Estimated by a model fitted to DFT

{"compound": "Ni2B(101) on a LaNbO4(22-1) substrate", "method": "estimated r²SCAN+rVV10", "remark": "this method failed a lab check: work of separation", "ideal work of separation (W_sep) [J m⁻²]": 1.3}
{"compound": "P63/mmc C(0001) on P4/mmm FeNi(001)", "method": "estimated r²SCAN+rVV10", "ideal work of separation (W_sep) [J m⁻²]": 0.9}
{"compound": "SiTe2(01-11) on a K2UO4(001) substrate", "method": "estimated r²SCAN+rVV10", "remark": "this method failed a lab check: work of separation", "ideal work of separation (W_sep) [J m⁻²]": 0.2}
{"compound": "TmMg(100) on a Cu3Al(001) substrate", "method": "estimated r²SCAN+rVV10", "ideal work of separation (W_sep) [J m⁻²]": 2.9}
{"compound": "Cr5B3(112) on a hexagonal Co(0001) substrate", "method": "estimated r²SCAN+rVV10", "ideal work of separation (W_sep) [J m⁻²]": 5}
{"compound": "Co2FeSi(110) on an α-W(111) substrate", "method": "estimated r²SCAN+rVV10", "ideal work of separation (W_sep) [J m⁻²]": 5.2}
{"compound": "monoclinic MoO2(100) on a RbLuO2(0001) substrate", "method": "estimated r²SCAN+rVV10", "remark": "this method failed a lab check: work of separation", "ideal work of separation (W_sep) [J m⁻²]": 0.4}
{"compound": "Ti2AlC(0001) on a MgO(100) substrate", "method": "estimated r²SCAN+rVV10", "remark": "this method failed a lab check: work of separation", "ideal work of separation (W_sep) [J m⁻²]": 0.9}
{"compound": "Zr(0001)–Ca-terminated CaZrO3(010) (orthorhombic perovskite structure) interface", "method": "estimated r²SCAN+rVV10", "remark": "this method failed a lab check: a work of adhesion's change between two substrates", "separation work [J m⁻²]": 1.7}
{"compound": "CuAu(101) on a Ti5Si4(001) substrate", "method": "estimated r²SCAN+rVV10", "ideal work of separation (W_sep) [J m⁻²]": 3.1}
{"compound": "Pt(100) on a Bi2SiO5(100) substrate", "method": "estimated r²SCAN+rVV10", "remark": "this method failed a lab check: work of separation", "ideal work of separation (W_sep) [J m⁻²]": 1.9}
{"compound": "SiC2N4(100) on a RbCl(110) substrate", "method": "estimated r²SCAN+rVV10", "ideal work of separation (W_sep) [J m⁻²]": 0.6}
{"compound": "IrO2(110) on a La2GeI2(0001) substrate", "method": "estimated r²SCAN+rVV10", "remark": "this method failed a lab check: work of separation", "ideal work of separation (W_sep) [J m⁻²]": 0.4}
{"compound": "ZrSi2(010) on a TaN(10-11) (P-6m2) substrate", "method": "estimated r²SCAN+rVV10", "ideal work of separation (W_sep) [J m⁻²]": 4.4}
{"compound": "orthorhombic CaSnO3(010) on a KN3(112) substrate", "method": "estimated r²SCAN+rVV10", "ideal work of separation (W_sep) [J m⁻²]": 0.9}
{"compound": "LaLuO3(100) on an Ag2SeO4(011) substrate", "method": "estimated r²SCAN+rVV10", "ideal work of separation (W_sep) [J m⁻²]": 1.4}
{"compound": "PtTe(0001) on a W2C(101) substrate", "method": "estimated r²SCAN+rVV10", "ideal work of separation (W_sep) [J m⁻²]": 2.3}
{"compound": "Fm-3m Pb(100) on F-43m GaN(110)", "method": "estimated r²SCAN+rVV10", "remark": "this method failed a lab check: work of separation", "ideal work of separation (W_sep) [J m⁻²]": 0.9}
{"compound": "Th3N4(0001) on a Sr2ZnN2(001) substrate", "method": "estimated r²SCAN+rVV10", "ideal work of separation (W_sep) [J m⁻²]": 0.8}
{"compound": "Cu(110) on an YScO3(100) substrate", "method": "estimated r²SCAN+rVV10", "remark": "this method failed a lab check: work of separation", "ideal work of separation (W_sep) [J m⁻²]": 1.3}
{"compound": "Mo2N(001) on a BeO2H2(011) substrate", "method": "estimated r²SCAN+rVV10", "remark": "this method failed a lab check: work of separation", "ideal work of separation (W_sep) [J m⁻²]": 1}
{"compound": "ThSe(100) on a Cu2ZnGeTe4(100) substrate", "method": "estimated r²SCAN+rVV10", "remark": "this method failed a lab check: work of separation", "ideal work of separation (W_sep) [J m⁻²]": 1}
{"compound": "YZn(111) on a WC(11-20) substrate", "method": "estimated r²SCAN+rVV10", "ideal work of separation (W_sep) [J m⁻²]": 3.3}
{"compound": "V5Si3(110) on a LaCd(111) substrate", "method": "estimated r²SCAN+rVV10", "ideal work of separation (W_sep) [J m⁻²]": 2.7}